Estimated by a model fitted to DFT

ML-estimated r2SCAN+rVV10 gives hexagonal YB$_2$(11$\bar{2}$0) on top of cubic NdPt$_2$(110) a W$_{sep}$ of 3.4 J/m2.
ML-estimated r2SCAN+rVV10 gives cubic LaZn(111) on top of tetragonal FePd(001) a W$_{sep}$ of 3 J/m2.
ML-estimated r2SCAN+rVV10 gives I4/mcm Hf2Si(101) on Fm-3m KF(100) (remark: this method failed a lab check: work of separation) a W$_{sep}$ of 0.7 J/m2.
ML-estimated r2SCAN+rVV10 gives I41md NbP(101) on P4/mmm CoPt(100) a W$_{sep}$ of 3.8 J/m2.
ML-estimated r2SCAN+rVV10 predicts that orthorhombic Ta$_5$B$_6$(010) on top of cubic Al(111) has a W$_{sep}$ of 3.6 J/m2.
ML-estimated r2SCAN+rVV10 predicts that hexagonal Dy(10$\bar{1}$0) on top of cubic Mo$_3$Ge(100) has a W$_{sep}$ of 3.4 J/m2.
ML-estimated r2SCAN+rVV10 gives Mg(0001) on C(001) (diamond type) (remark: this method failed its lab check) a W$_{sep}$ of 2.4 J/m2.
ML-estimated r2SCAN+rVV10 predicts that tetragonal CuAl$_2$(110) on top of tetragonal TiH$_2$(101) has a W$_{sep}$ of 1.8 J/m2.
ML-estimated r2SCAN+rVV10 gives I41/amd Sn(110) on Fm-3m Al(100) a W$_{sep}$ of 1.3 J/m2.
ML-estimated r2SCAN+rVV10 predicts that I4/mcm W2B(101) on Cmcm YGe(111) has a W$_{sep}$ of 3.4 J/m2.
ML-estimated r2SCAN+rVV10 gives monoclinic Ir$_4$Si$_5$(001) on top of cubic BaZrO$_3$(100) (remark: this method failed a lab check: work of separation) a W$_{sep}$ of 2 J/m2.
ML-estimated r2SCAN+rVV10 gives orthorhombic ScGe(010) on top of orthorhombic CaSnO$_3$(001) (remark: this method failed a lab check: work of separation) a W$_{sep}$ of 2.6 J/m2.
ML-estimated r2SCAN+rVV10 gives Fm-3m Pb(100) on Fd-3m ZrW2(100) a W$_{sep}$ of 2.8 J/m2.
ML-estimated r2SCAN+rVV10 predicts that tetragonal NbIr(100) on top of hexagonal GaN(11$\bar{2}$0) (remark: this method failed a lab check: work of separation) has a W$_{sep}$ of 3 J/m2.
ML-estimated r2SCAN+rVV10 gives Pm-3m PrHg(110) on I41/a BaWO4(001) (remark: this method failed a lab check: work of separation) a W$_{sep}$ of 0.9 J/m2.
ML-estimated r2SCAN+rVV10 predicts that I-42d MgSiAs2(101) on I4/mcm SrS2(001) has a W$_{sep}$ of 1 J/m2.
ML-estimated r2SCAN+rVV10 gives hexagonal TiB$_2$(10$\bar{1}$2) on top of hexagonal NiSb(10$\bar{1}$1) a W$_{sep}$ of 3.6 J/m2.
ML-estimated r2SCAN+rVV10 predicts that cubic BaSe(100) on top of orthorhombic P(010) has a W$_{sep}$ of 0.4 J/m2.
ML-estimated r2SCAN+rVV10 gives cubic LaPt$_2$(110) on top of orthorhombic CrB$_4$(101) a W$_{sep}$ of 2.9 J/m2.
ML-estimated r2SCAN+rVV10 gives hexagonal Ru(10$\bar{1}$1) on top of orthorhombic Ru$_5$Si$_3$(010) a W$_{sep}$ of 4.9 J/m2.
ML-estimated r2SCAN+rVV10 predicts that orthorhombic ZrSi$_2$(010) on top of tetragonal YSi$_2$(001) has a W$_{sep}$ of 3 J/m2.
ML-estimated r2SCAN+rVV10 gives cubic Al(110) on top of monoclinic AlNbO$_4$(001) (remark: this method failed a lab check: work of separation) a W$_{sep}$ of 0.7 J/m2.
ML-estimated r2SCAN+rVV10 predicts that orthorhombic ZrGe$_2$(010) on top of orthorhombic YSi(010) has a W$_{sep}$ of 2.5 J/m2.
ML-estimated r2SCAN+rVV10 gives Cr(110) on V-ended V3Si(001) (A15 structure) (remark: this method has passed no lab check, and failed one on pairs that react) a W$_{sep}$ of 4.1 J/m2.
ML-estimated r2SCAN+rVV10 predicts that orthorhombic FeAl$_3$Si$_2$(001) on top of cubic ZrIr$_3$(100) has a W$_{sep}$ of 5.8 J/m2.
ML-estimated r2SCAN+rVV10 gives hexagonal V$_2$AlC(0001) on top of hexagonal ZrTe(10$\bar{1}$0) a W$_{sep}$ of 2.3 J/m2.
ML-estimated r2SCAN+rVV10 predicts that tetragonal V$_5$Si$_3$(100) on top of cubic InSb(110) (remark: this method failed a lab check: work of separation) has a W$_{sep}$ of 2.5 J/m2.
ML-estimated r2SCAN+rVV10 predicts that hexagonal Cr$_2$AlC(0001) on top of cubic Ac(100) has a W$_{sep}$ of 2.8 J/m2.
ML-estimated r2SCAN+rVV10 gives R-3c Ni3C(01-12) on Pm-3m TbZn(110) a W$_{sep}$ of 3.7 J/m2.
ML-estimated r2SCAN+rVV10 gives tetragonal MoSi$_2$(101) on top of hexagonal NdGa$_2$(10$\bar{1}$1) a W$_{sep}$ of 2.5 J/m2.
ML-estimated r2SCAN+rVV10 gives Pt(001) on B-ended CuAl2-type W$_2$B(001) (remark: this method has passed no lab check, and failed one on pairs that react) a W$_{sep}$ of 4.9 J/m2.
ML-estimated r2SCAN+rVV10 predicts that Pbam Y4C5(010) on P42/mnm ZnF2(100) (remark: this method failed a lab check: work of separation) has a W$_{sep}$ of 2.4 J/m2.